Surrogate-model predictions

| Crystal | Method | Remark | Work of separation [J/m²] |
|---|---|---|---|
| tetragonal NbRu(101)/tetragonal TiAl3(112) | surrogate r²SCAN+rVV10 | - | 4.13 |
| Pnma ZrGe(010) on Cmce Ga(111) | surrogate r²SCAN+rVV10 | - | 2.01 |
| perovskite Ti3AlN(110)/cubic CoCr2O4(100) | surrogate r²SCAN+rVV10 | this method failed a lab check: work of separation | 4.22 |
| Pmmn TaNi3(010) on Fd-3m LiZn(110) | surrogate r²SCAN+rVV10 | - | 3.23 |
| orthorhombic GeSe(100)/rhombohedral ScBO3(10-14) | surrogate r²SCAN+rVV10 | - | 0.39 |
| rhombohedral NaLuS2(0001)/orthorhombic YCuS2(001) | surrogate r²SCAN+rVV10 | - | 0.66 |
| I-42m Cu2HgSiTe4(103) on Immm Li2PdO2(001) | surrogate r²SCAN+rVV10 | - | 0.42 |
| Y(0001) in contact with tugarinovite-structured WO2(100) | surrogate r²SCAN+rVV10 | this method has passed no lab check, and failed one on pairs that react | 2.82 |
| R-3c Ni3C(10-14) on Pm-3m LuPd(100) | surrogate r²SCAN+rVV10 | - | 4.36 |
| orthorhombic ZrSi(010)/cubic ScSe(100) | surrogate r²SCAN+rVV10 | - | 1.81 |
| hexagonal Sc5Si3(0001)/rhombohedral Ti5Al2C3(0001) | surrogate r²SCAN+rVV10 | - | 3.51 |
| hexagonal SrPd5(11-21)/perovskite Ti3AlN(110) | surrogate r²SCAN+rVV10 | - | 4.48 |
| hexagonal Co(10-11)/cubic ZrC(100) | surrogate r²SCAN+rVV10 | - | 3 |
| cubic LaRh2(111)/rhombohedral Zr3O(0001) | surrogate r²SCAN+rVV10 | - | 3.17 |
| hexagonal Zr5Si3(10-10)/orthorhombic MgGeN2(010) | surrogate r²SCAN+rVV10 | this method failed a lab check: work of separation | 2.98 |
| Fm-3m Rh(111) on Pm-3n Nb3Te(111) | surrogate r²SCAN+rVV10 | - | 4.93 |
| Ag(001) in contact with Si-terminated A15-structured Mo3Si(110) | surrogate r²SCAN+rVV10 | this method has passed no lab check, and failed one on pairs that react | 2.15 |
| MAX-phase Zr2InN(0001)/body-centered cubic Ag3PO4(110) | surrogate r²SCAN+rVV10 | this method failed a lab check: work of separation | 3.45 |
| Fm-3m KCl(100) on Fm-3m CaS(100) | surrogate r²SCAN+rVV10 | - | 0.27 |
| hexagonal Nd(0001)/cubic Laves phase LuIr2(100) | surrogate r²SCAN+rVV10 | - | 3.43 |
| Pnma NiSi(001) on Pnma Sr2Si(001) | surrogate r²SCAN+rVV10 | this method failed a lab check: work of separation | 1.93 |
| tetragonal MnGa(001)/cubic CoSi(100) | surrogate r²SCAN+rVV10 | - | 3.62 |
| tetragonal Ga2AsP(112) [zincblende (110)]/orthorhombic Ag2SO4(011) | surrogate r²SCAN+rVV10 | - | 1.29 |
| tetragonal Ba2PbO4(001)/cubic CaO(100) | surrogate r²SCAN+rVV10 | - | 0.64 |